# Predictions of a model fitted to DFT for known or invented materials (not simulated directly)

When an In(101)/cubic La(100) stack, coincidence cell 2 is calculated with ML-r2SCAN+rVV10 (remark: this method failed a lab check), the work of separation is 2.0 J/m².
We ran ML-r2SCAN on the neutral oxygen vacancy (V$_{O}$) in Sr$_2$La$_4$Sn$_3$O$_2$ (I4/mmm) (under oxygen-rich conditions) and found that its formation energy is 6.7 eV.
We ran ML-HSE06 with spin–orbit coupling on the InAs/Mg$_{0.125}$Zn$_{0.875}$Te heterojunction, coherently strained to (001)-oriented InAs (remark: this method failed a lab check) and found that its electron barrier from the first layer into the second is 1.6 eV.
When NaTiS$_4$ (C2/c) (at a temperature of 300 K) is calculated with ML-r2SCAN+rVV10, the isotopically pure lattice thermal conductivity is 1.6 W/(m K).
When MgSnO$_3$(SeO$_3$) (Ccc2) is calculated with ML-r2SCAN, the hole mass is 4 m_e.
When the silicon vacancy (V$_{Si}$) in AgSiTe$_2$ (P4$_3$2$_1$2) (at the chemical potential limit most favorable to the defect) is calculated with ML-r2SCAN+rVV10 with HSE06 band edges (remark: further charges may be stable), the formation energy with Fermi level in mid gap is 1.1 eV.
We ran ML-r2SCAN+rVV10 on Ba$_{10}$NiPd$_2$Pt (I4/mmm) and found that its shear modulus is 8 GPa.
We ran ML-r2SCAN on amorphous SiO$_2$/HfO$_2$ with a mixed-oxide dipole layer (75% Sn, 25% La) (remark: a learned potential made the glass; this method failed a lab check; the HfO2 is largely crystalline) and found that its threshold shift is -0.20 V.